Estimates, from a fitted model

Columns: ML-estimated high-frequency dielectric constant; ML-estimated average atomic volume [Å³]; ML-estimated bulk modulus [GPa]
La₂.₇Ca₀.₃OsO₇: 5.1, 14.22, 130
Mg₀.₀₄Cd₀.₉₆Te: 7.1, 33.3, 41
Ir₀.₀₀₆₇Gd₀.₆₆₃₃S₂: 6.7, 21.2, 56
Ca₂ZrO₄: 3.85, 13.25, 130
Sb₄ZnTe₇: 33.9, 31.1, 37
Ge2Bi2Te4S: 29.4, 28.8, 40
NbI₄O₁₅: 3.98, 15.30, 28
ZnN₄O₁₁: 2.62, 12.87, 20
Co₀.₆₄Zn₀.₃₆I₂: 4.66, 33.6, 16
Sr₂Mg₂Fe₁₂S₂₂ (space group R3̄m, #166): 10.1, 19.41, 58
La₂MnCoTe₆: 14.1, 27.6, 50
ErMnAsS (space group P4/nmm): 9.0, 21.5, 61
K₉Ce₂Cl₁₅: 2.34, 31.7, 19
B₀.₉₄Ga₀.₀₆N: 3.96, 8.25, 200
PbAs₂: 20.5, 24.8, 44
CaInLiN2: 6.0, 12.98, 100